Tl4Al2Te5 (P21/c), (010) surface by ML-r2SCAN+rVV10 -> E_surf 0.25 J m-2
La2Rh4AuSn3 (P-4m2) by ML-r²SCAN -> plasma frequency ωp 3.38 eV
amorphous Al0.71Ti0.29Ox by ML-r²SCAN (remark: a learned potential made the glass) -> estimated electronic band gap taking tail states into account 3.13 eV
CoNi4 (I4/m) by ML-GGA-PBEsol -> modulus of rigidity (G) 109 GPa
TiNiSi (Cmcm), (130) surface by ML-r²SCAN -> E_surf 2.14 J m-2
La13Mg13CoPd (Cm) by ML-r²SCAN -> E_form -0.12 eV atom⁻¹
CdCaSe2 (P-4m2), (112) surface by an ML model of the study of adsorption in HSE06 (starting from r2SCAN+rVV10's structures) -> HCOO adsorption energy (HSE06) -0.32 eV
NaIrIn5 (P4/mmm) by ML-r²SCAN -> incompressibility 60 GPa
AgTa on HfO2 by ML-r²SCAN (remark: a learned potential made the glass; this method failed a lab check) -> EWF 3.80 eV
Y2GaZr3N3 (Cmcm), (011) surface by ML-r²SCAN -> E_surf 1.70 J m-2
Ca23Ge4AsO32 (P1) by ML-r²SCAN -> E_form -2.87 eV atom⁻¹
amorphous Sb0.47Te0.29As0.19Se0.05 by ML-r²SCAN (remark: a learned potential made the glass) -> zero-frequency dielectric constant 41.8
amorphous silicon-boron-carbon (6 at.% Si, 39 at.% B and 55 at.% C) by ML-r²SCAN (remark: a learned potential made the glass) -> ΔE_form 0.20 eV atom⁻¹
Fe15Rh (Pm-3m) by ML-r²SCAN -> electrical resistivity at 300 K 11.4 μΩ cm
ordered InSb0.2P0.8 (Cmc21) by ML-r2SCAN+rVV10 -> estimated band gap Eg 0.73 eV
Zr7WC8 (P-43m), V(C)[0], C-rich by ML-r²SCAN -> defect formation energy 0.27 eV
Rb15Tl2Cu3Se10 (R-3c) by ML-HSE -> ion-clamped dielectric constant 3.75
Y0.5La0.5ScO3/Pb0.5Ba0.5TiO3 heterojunction, coherently strained to (001)-oriented SrSnO3 by an ML model of a dielectric-dependent hybrid+SOC (remark: this method failed a lab check) -> conduction-band edge of Ba0.5Pb0.5TiO3 above that of La0.5Y0.5ScO3 -2.85 eV
Na3OF (P21/c) by ML-r²SCAN -> conduction-band effective mass 0.44 m₀
SrNb6O16 (C2/m) by ML-r2SCANh -> E_form -3.01 eV atom⁻¹
Hf2Ti3N6 (P63/mcm), (11-22) surface by ML-r²SCAN -> E_surf 1.75 J m-2
ScGaAl2O6 (P21/m) by ML-r²SCAN -> ion-clamped dielectric constant 3.68
K2MnCl2F4 (I4/mmm) by ML-r2SCAN+U -> hole eff. mass 3.2 m₀
Rb2MgPbF6 (Fm-3m) by ML-r²SCAN -> estimated band gap Eg 5.72 eV
Y3InN4 (P3m1), V(Y)[0], Y-rich by ML-r²SCAN -> defect formation energy 8.55 eV
RbGeNbS5 (P-1), H(i) by an ML model of the study of a defect (r2SCAN, against HSE06's band edges) (remark: further charges may be stable) -> formation energy of the defect with the Fermi level at mid-gap, under growth conditions that favour it 0.35 eV
cubic LaAlO3(110) contacted by trigonal PtSe2(0001) by ML-r2SCAN+rVV10 with HSE06 band edges (remark: this method failed a lab check) -> n-type Schottky barrier height 2.31 eV
GaAs/In0.1875Al0.3125Ga0.5As heterojunction, coherently strained to (001)-oriented GaAs by ML-HSE06+SOC (remark: this method failed a lab check) -> conduction-band edge of In0.1875Al0.3125Ga0.5As above that of GaAs 0.13 eV
amorphous Ga0.92Zr0.08Ox by ML-r2SCAN+rVV10 (remark: a learned potential made the glass) -> Young's modulus (Y) 119 GPa
KSb0.5Nb0.5O3/Bi0.5La0.5YO3 heterojunction, coherently strained to (001)-oriented PrScO3 by an ML model of a dielectric-dependent hybrid+SOC (remark: this method failed a lab check) -> valence-band edge of KNb0.5Sb0.5O3 above that of La0.5Bi0.5YO3 -1.26 eV
RbNdGeS4 (P21) by ML-HSE (remark: 4f levels left out) -> estimated band gap Eg 3.40 eV
BiInV2O8 (P1) by ML-HSE -> estimated band gap Eg 3.84 eV